Estimates, from a fitted model

# ML-estimated thermal conductivity k [W/(cm K)]; ML-estimated formation enthalpy [eV per atom]; ML-estimated Debye temperature [kelvins]; ML-estimated atomic volume Ω [Å³]; ML-estimated elastic modulus [GPa]
Eu2Hf3O6Se3 0.0295, -3.07, 292, 16.6, 130
Sc0.11In0.89N 0.196, -0.30, 398, 15.2, 150
P2S5 0.0358, -0.24, 210, 25, 21
Hg0.65Mg0.35Te 0.0080, -0.45, 147, 33, 36
Cu8GeTe6 0.0112, -0.14, 211, 22, 59
RbMgSb 0.0301, -0.67, 216, 34, 35
P-62m Cr6Se2Zn 0.0316, -0.26, 356, 14.4, 130
LiF0.7Cl0.3 0.0418, -2.84, 569, 11.0, 90
GeMgSb2 0.065, -0.16, 233, 30, 52
AuCsF4 0.0091, -1.88, 138, 20, 20
As2Ba2Mg 0.0105, -1.18, 214, 32, 52
Ga3Na3Se12Yb4 0.0129, -1.43, 182, 26, 42
ZnLi2SiSe4 0.0231, -1.01, 261, 22, 46
Hg3MoO6 0.0139, -1.11, 181, 15.0, 49
BeZnS2 0.125, -1.12, 461, 16.9, 120
Br4Pd 0.0169, -0.26, 130, 29, 19